At the ML-r2SCAN level, the (111) surface plane of monoclinic Ca₆Y₂Zn₃Pd₁₀ intermetallic in Pm shows a surface energy σ of 0.97 J/m^2.

According to an ML model of a learned potential, amorphous 64MgO·12.4La₂O₃·23.6SiO₂ has a density ρ of 3.94 g/cm3.

At the ML-r2SCAN level, orthorhombic BiScO₄ (bismuth scandium oxide) in Pca2₁ shows an estimated VBM–CBM gap of 1.27 eV.

According to ML-r²SCAN with HSE06 band edges, a C-on-Si substitution (C_{Si}) in tetragonal Mg₅Si₅Sb₈Te₁₂Au₁₀ in I4̄2m (remark: further charges may be stable) has a (1+/0) CTL above the VBM of 0.05 eV.